Surrogate-model predictions

formula; space group; system; theory; remark; result
cubic Sc2O3; Ia-3; 1NN complex of the O vacancy with a single Te atom replacing O; ML-predicted HSE06; shallow levels aren't counted; transition level below conduction band (+2/+1) 1.82 eV
bixbyite In2O3; -; complex of Mo on the In sublattice and La at a site normally held by In at nearest-neighbour separation; ML-HSE06; shallow levels aren't counted; transition level below conduction band (+3/+2) 0.96 eV
zinc-blende ZnS; -; C on the S site next to a V_Zn vacancy; ML-HSE06; shallow levels aren't counted; ε(0/-2) measured down from the conduction band edge 1.59 eV
2H-WS2; -; Mg_W-W_S complex; estimated HSE06; shallow levels aren't counted; E_C − ε(-1/-2) 0.6 eV
α-Al2O3; -; Na on Al's site next to interstitial Li; ML-estimated HSE06; shallow levels aren't counted; ε(+1/0) measured down from the conduction band edge 7.21 eV
zinc-blende GaAs; F-43m; H interstitial as a nearest neighbour of Nb occupying one Ga site; surrogate HSE06; shallow levels aren't counted; transition level below conduction band (0/-1) 0.24 eV
bixbyite Y2O3; -; Ta on the Y site beside Si substituting for O; ML-estimated HSE06; shallow levels aren't counted; transition level below conduction band (0/-1) 0.54 eV
sinoite (Si2N2O); -; As_Si-Na_Si pair; ML-estimated HSE06; shallow levels aren't counted; ε(0/-1) measured down from the conduction band edge 4.63 eV
wurtzite ZnO; -; aluminum in place of one zinc atom paired with carbon substituting for oxygen; surrogate HSE06; shallow levels aren't counted; distance of the +1/0 level below the conduction band 1.34 eV
HfZrO4; Pc; La on the Hf sublattice paired with one As atom in place of a host Hf atom at nearest-neighbour distance, an ordered alloy; surrogate HSE06; shallow levels aren't counted; -2/-4 transition level relative to the CBM (downward) 0.69 eV
α-quartz SiO2; -; F on O's site next to interstitial Cu; ML-predicted HSE06; shallow levels aren't counted; ε(0/-2) measured down from the conduction band edge 0.66 eV
wurtzite GaN; -; Li_Ga-Sn_Ga complex; estimated HSE06; shallow levels aren't counted; 0/-1 transition level relative to the CBM (downward) 2.41 eV
silicon; -; vacancy on the Si sublattice and an interstitial Co atom on neighbouring sites; surrogate HSE06; shallow levels aren't counted; transition level below conduction band (-1/-2) 0.03 eV
polar orthorhombic HfO2; -; Al on Hf's site next to Lu on Hf's site; estimated HSE06; shallow levels aren't counted; E_C − ε(0/-2) 4.64 eV
β-Ga2O3; -; complex of B at a site normally held by Ga and a single O interstitial at nearest-neighbour separation; estimated HSE06; shallow levels aren't counted; E_C − ε(+2/+1) 3.58 eV
zinc-blende InP; F-43m; substitutional O on the P sublattice paired with a C atom at an interstitial site; estimated HSE06; shallow levels aren't counted; depth of the +1/0 level below the CBM 0.5 eV
rock-salt MgO; -; single Y atom replacing Mg with an interstitial N atom as its nearest neighbour; ML-predicted HSE06; shallow levels aren't counted; distance of the +3/+2 level below the conduction band 5.99 eV